A fitted model's guesses for real and hypothetical materials (not calculations).

Formula; Space group; Method; Opaque-surface solar absorptance α_sol [%]
Fe₆₅Si₆₃; Pm-3m; ML-DFT (r2SCAN); 50.8
SrRhGe; P4/nmm; ML-DFT (r2SCAN); 51.3
Ti₆Ga₉Cu₄Hg₁₅As₆; Pmmm; ML-DFT (r2SCAN); 39.0
Y₁₁Zr₃Al₃In₁₅Ni₄; P4/mmm; ML-DFT (r2SCAN); 42.9
Ca₂IrPd₃Zn₄; P-4m2; ML-DFT (r2SCAN); 34.5
Cu₄Ba₄P; I4/mmm; ML-DFT (r2SCAN); 56.4
Sc₄InC₂Se; P-6m2; ML-DFT (r2SCAN); 55.7
SrPd4B; Pnma; ML-DFT (r2SCAN); 44.1
ThFeCoP₂; I-4m2; ML-DFT (r2SCAN); 47.0
NdMn₂As₂; I4/mmm; ML-DFT (r2SCAN); 54.3
Ta4MgMn5; P4/mmm; ML-DFT (r2SCAN); 43.4
Sr₂Pt₄AuAl₃; P-4m2; ML-DFT (r2SCAN); 35.1
CeRhZn; Pnma; ML-DFT (r2SCAN); 42.0
DyLiSn; P6₃mc; ML-DFT (r2SCAN); 51.9
Zr₂V₃Ni; R-3m; ML-DFT (r2SCAN); 35.5
BaGe₂Zn₂; P3m1; ML-DFT (r2SCAN); 48.3